Machine-learning estimates, not calculations

compound; method; remark; work of separation [J/m²]
Fm-3m Rh(111) on P4/mmm K2PtCl4(100); estimated r²SCAN+rVV10; this method failed a lab check: work of separation; 0.46
Fm-3m LaSe(100) on I41/amd MoB(001); estimated r²SCAN+rVV10; -; 2.16
Pc Ag2ZnSiO4(010) on P42/nmc HfO2(100); estimated r²SCAN+rVV10; -; 1.95
CaSO4(100)/GaS(0001) stack; estimated r²SCAN+rVV10; -; 0.24
Hf(10-10)/SmRh(110) stack; estimated r²SCAN+rVV10; -; 3.4
Pb(001) bonded to LiTaO3(10−10); estimated r²SCAN+rVV10; this method failed a lab check: a work of adhesion's change between two substrates; 0.38
Ti(0001) bonded to BeO(11−20); estimated r²SCAN+rVV10; this method failed a lab check: a work of adhesion's change between two substrates; 1.91
Ta(110)/SrF2(110) stack; estimated r²SCAN+rVV10; this method failed a lab check: work of separation; 0.74
I4/mcm Ni2B(101) on P21/m HfTe3(001); estimated r²SCAN+rVV10; -; 1.48
Rh(111)/LaCuO2(01-12) stack; estimated r²SCAN+rVV10; this method failed a lab check: work of separation; 1.65
In(001)/RbAlF4(111) stack; estimated r²SCAN+rVV10; this method failed a lab check: work of separation; 0.28
Dy(0001)/Li(111) stack; estimated r²SCAN+rVV10; -; 1.35
Ta5N6(0001)/Ag2BaS2(0001) stack; estimated r²SCAN+rVV10; this method failed a lab check: work of separation; 1.98
Ag2F(10-10)/HoHg(100) stack; estimated r²SCAN+rVV10; -; 3.98
Y4C5(110)/TiTe2(0001) stack; estimated r²SCAN+rVV10; -; 1.2
Zr(10-11)/Sr3P4(110) stack; estimated r²SCAN+rVV10; this method failed a lab check: work of separation; 2.37